Surrogate-model predictions

Calculations on Ta(110) on Zr-ended SrZrO3(010) (orthorhombic perovskite structure) with ML-predicted r2SCAN+rVV10 (remark: this method failed a lab check: a work of adhesion's change between two substrates) yield a reversible work per unit area to separate the interface into two free surfaces of 1.98 J m⁻².

With ML-predicted r2SCAN+rVV10, we obtain for CuZn(110) on an aluminum fluoride (01−12) substrate (remark: this method failed a lab check: a work of adhesion's change between two substrates) a reversible work per unit area to separate the interface into two free surfaces of 0.28 J m⁻².